Surrogate-model predictions

surrogate r²SCAN+rVV10 gives a Fe(100) (Im-3m)/SrS2(112) (I4/mcm) junction (remark: this method failed a lab check: work of separation) a work of separation of 2.22 J/m².
surrogate r²SCAN+rVV10 gives LaOBr(001) with a Mo(110) overlayer (remark: this method failed a lab check: a work of adhesion's change between two substrates) a work of separation of 0.61 J/m².
surrogate r²SCAN+rVV10 predicts that a ZrH2(112) (I4/mmm)/Ag2O(110) (Pn-3m) junction (remark: this method failed a lab check: work of separation) has a work of separation of 3.98 J/m².
surrogate r²SCAN+rVV10 predicts that a RuO2(110) (P4_2/mnm)/IrGe(001) (Pnma) junction has a work of separation of 1.7 J/m².
surrogate r²SCAN+rVV10 gives a FeRh(100) (Pm-3m)/SnO2(110) (P4_2/mnm) junction (remark: this method failed a lab check: work of separation) a work of separation of 2.76 J/m².
surrogate r²SCAN+rVV10 predicts that an AuSn4(010) (Ccce)/LaMg(100) (Pm-3m) junction has a work of separation of 2.55 J/m².
surrogate r²SCAN+rVV10 predicts that a Sn(100) (I4_1/amd)/HgPo(110) (Fm-3m) junction has a work of separation of 0.96 J/m².
surrogate r²SCAN+rVV10 gives a Nb3Au(110) (Pm-3n)/AuZn(110) (Pm-3m) junction a work of separation of 3.49 J/m².
surrogate r²SCAN+rVV10 gives a VRh3(110) (Pm-3m)/Pd4S(100) (P-42_1c) junction a work of separation of 4.33 J/m².
surrogate r²SCAN+rVV10 gives a Cs(111) (Im-3m)/KLuS2(10-14) (R-3m) junction (remark: this method failed a lab check: work of separation) a work of separation of 0.25 J/m².
surrogate r²SCAN+rVV10 predicts that an Ag(100) (Fm-3m)/TaNi2(001) (I4/mmm) junction has a work of separation of 2.94 J/m².
surrogate r²SCAN+rVV10 predicts that a TaC(100) (Fm-3m)/PdSb2(100) (Pa-3) junction has a work of separation of 1.2 J/m².
surrogate r²SCAN+rVV10 predicts that a Zr(0001) (P6_3/mmc)/Co2B(211) (I4/mcm) junction has a work of separation of 4.78 J/m².
surrogate r²SCAN+rVV10 gives a Bi2GeO5(100) (Cmc2_1)/BaHCl(001) (P4/nmm) junction a work of separation of 0.49 J/m².
surrogate r²SCAN+rVV10 gives I4/mcm TiSb2(112) on P4/mmm MnGa(001) a work of separation of 2.65 J/m².
surrogate r²SCAN+rVV10 predicts that a Sn(100) (I4_1/amd)/CuInO2(01-12) (R-3m) junction (remark: this method failed a lab check: work of separation) has a work of separation of 1.02 J/m².